Machine-learned estimates follow: all values approximate what the named method would give, and none is a calculation or measurement. Some random noise has been added.

For reference, the ML-predicted r2SCAN relaxed separation work for Au(111) deposited over 0.38 ML of C on Ta-ended ε-Fe2N-type Ta2N(0001) (remark: not checked against measurements) is 2.1 J/m2.
Going by ML-predicted r2SCAN, the interfacial segregation energy (energy at the preferred interface site, taking the semiconductor interior as zero) for an interface between Re and Si(111) containing interstitial Ta (remark: an idealized interface) should be -1.7 eV.
The short answer is that the ML-predicted HSE06 neutral-state binding energy for a complex of a single Sb atom replacing Ge and Li substituting for Ge at nearest-neighbour separation in SiGe, ordered as zinc blende (the real alloy is random) is about 1.66 eV.
Here the binding energy (neutral pair relative to its separate neutral parts, positive if bound) for the nearest-neighbour configuration of Pd occupying one Ge site and a single B atom replacing Ge in SiGe is given by ML-predicted HSE06 as -0.15 eV.
The entry for C on a host lattice site at the interface of Zr5Si3 on Si(111) (remark: an idealized interface) records the ML-predicted r2SCAN segregation energy as -1.5 eV.
Method: ML-predicted r2SCAN; property: segregation energy (final minus initial energy as the dopant leaves the semiconductor interior for the best interface site); structure: Mg substituting for Si at the interface between HfRh and Si(111) (remark: an idealized interface); value: about -2.9 eV.
This section concerns an overlayer of TiN(001) on zinc blende-type SiC(110) with Cl at a coverage of 0.12 ML at the buried interface (remark: not checked against measurements), whose relaxed film-substrate work of separation in ML-predicted r2SCAN is 0.27 J/m².
Going by ML-predicted r2SCAN, the relaxed adhesion energy (work per area to split the interface, minimized over which surface keeps the impurity) for the TiN(001)/ZrO2(-111) (baddeleyite structure) stack with an amount of Cl equivalent to 0.45 ML between the layers (remark: not checked against measurements) should be about 0.32 J/m².
Within ML-predicted r2SCAN, the segregation energy (dopant energy at the best interface site minus that inside the semiconductor) for the Ni interstitial at the interface of Mg on SiGe(001) (remark: an idealized interface) comes to about -1.62 eV.
In the ML-predicted HSE06 description of the vanadium-on-Mo substitution immediately neighbouring the Ti_Mo substitutional defect in bulk 2H-MoS2, the neutral-state binding energy is 0.13 eV.
We consider a vacant site bordered by one Ge and one N in substitutional positions in Si (Fd-3m) (remark: all defects neutral), for which the ML-predicted HSE06 total cluster binding energy is 2.87 eV.
